Estimates from a network trained on simulations for materials that may not exist (not first-principles results):

crystal	space group	system	theory	remark	result
glassy B₂O₃-MgO-SiO₂ (molar ratio 48.1:35.6:16.3)	-	-	ML-r²SCAN with HSE06's shift	a learned potential made the glass; this method failed a lab check	estimated E_Tauc 7.11 eV
hexagonal YSi₂(101̄0) covered by hexagonal Ru(0001), fit 3	-	-	ML-r²SCAN+rVV10	this method failed a lab check	ideal work of separation (W_sep) 4.27 J/m2
YTmS3	Pnma	(013) surface	ML-RPBE	-	RPBE-calculated oxygen adsorption energy ΔE_O* 0.50 eV
Mn2Cr5TaO12	P-3m1	(10-10) surface	ML-r²SCAN+U	-	ionization potential 4.85 eV
NiVGaC	P3̄m1, trigonal	-	ML-DFT (r2SCAN)	-	bulk modulus K 192 GPa
C₈H₁₀SrN₂O₇	C2/c, monoclinic	(110) surface, from the bulk band edges	ML-hybrid DFT (HSE06)	-	ionization potential 6.85 eV
face-centered cubic elemental ruthenium	-	dilute Nb impurity	ML-DFT (r2SCAN)	-	ΔH_sol (elemental solute reference) -0.86 eV
In4W6N9	P-3	-	ML-DFT (r2SCAN)	-	ρ(300 K) 43.4 μΩ cm
Sn₄SrAl	C2/c, monoclinic	-	ML-DFT (r2SCAN)	-	formation energy -0.20 eV atom⁻¹
Nb2VAu6	C2/m	-	ML-hybrid DFT (HSE06)	-	estimated band-gap energy 0.00 eV
glassy Si₀.₆₆Al₀.₂₉Ti₀.₀₅O₀.₅₁N₀.₉	-	-	ML-r²SCAN+rVV10	a learned potential made the glass	formation energy -1.79 eV atom⁻¹
VAsO₄	P2₁3, cubic	-	ML-DFT (r2SCAN)	-	bulk modulus K 16.4 GPa
amorphous Hf52Ta27Zr13Al8 oxide	-	-	ML-DFT (r2SCAN)	a learned potential made the glass	low-frequency dielectric constant 18.8
tetragonal NbPd₃(001)/cubic GaAs(110)	-	-	ML-r²SCAN+rVV10 with HSE06 band edges	this method failed a lab check	Schottky barrier height for electrons 0.67 eV
amorphous As48B33Te19	-	-	ML-r²SCAN+rVV10	a learned potential made the glass	density 4.78 g/cm3
glassy S₈₁Sb₁₀Ga₉	-	-	ML-r²SCAN+D3	a learned potential made the glass	formation energy -0.11 eV atom⁻¹
MoNi₄ on a ZnS(110) substrate	-	-	ML-DFT (r2SCAN)	-	interface energy E_int 1.36 J/m2
glassy Ga₂O₃-La₂O₃-Al₂O₃ (molar ratio 57:30:13)	-	-	ML-hybrid DFT (HSE06)	a learned potential made the glass	estimated E_g (with band tails) 4.71 eV
MnNi	P4/mmm, tetragonal	(112) surface	ML-DFT (r2SCAN)	-	E_vac − E_F 4.05 eV
AcCoO₃	Pm3̄m, cubic	-	ML-r²SCAN+U	without LO-TO splitting	highest phonon wavenumber at q = 0 (without LO–TO splitting) 514 cm^-1
LaY5Al4	P4/mmm	-	ML-DFT (r2SCAN)	-	shear modulus μ 32.8 GPa
Na₂SnMgI₃Br₃	P2₁/m, monoclinic	(001) surface	ML-r²SCAN+rVV10	-	γ_surf 0.15 J/m2
KIn₃S₅	C2/m, monoclinic	(001) surface	ML-DFT (r2SCAN)	-	γ_surf 0.33 J/m2
Y8MnAl7O24	P-1	-	ML-DFT (r2SCAN)	-	formation energy -3.57 eV atom⁻¹